Compound & Symmetry & Functional & Result \\
\hline
W2NbC2 & C2/c & ML-r2SCAN meta-GGA & interband ε2 (3 eV) 16.1 \\
SrCuS & Cmcm & ML-r²SCAN+rVV10 & vibrational free energy (50 K) 27.9 meV/atom \\